Estimates for ideal, clean interfaces

Formula; Method; Remark; Result
tetragonal RuO2(110)/cubic Ta(110) junction; surrogate r2SCAN+rVV10; -; separation work 4.96 J m⁻²
baddeleyite-type ZrO2(−111) covered by Al(111); surrogate r2SCAN+rVV10; this method failed a lab check: a work of adhesion's change between two substrates; ideal work of separation (W_sep) 0.97 J m⁻²
cubic PdCu3(110)/cubic Tm2O3(110) junction; surrogate r2SCAN+rVV10; this method failed a lab check: work of separation; separation work 1.86 J m⁻²
P6222 NbGe2(10-10) on R-3m AgScO2(01-12); surrogate r2SCAN+rVV10; this method failed a lab check: work of separation; separation work 1.83 J m⁻²
Y(0001) on Ti-ended Ti3AlC2(0001) (312 MAX structure); surrogate r2SCAN+rVV10; this method has passed no lab check, and failed one on pairs that react; ideal work of separation (W_sep) 3.04 J m⁻²
NiAl(110) on C(0001) (graphite structure); surrogate r2SCAN+rVV10; this method failed its lab check; ideal work of separation (W_sep) 0.27 J m⁻²
Pm-3n W(110) on Pm-3m LaMg(100); surrogate r2SCAN+rVV10; -; separation work 2.91 J m⁻²
cubic TmIn3(100)/cubic MgAg(110) junction; surrogate r2SCAN+rVV10; -; separation work 1.74 J m⁻²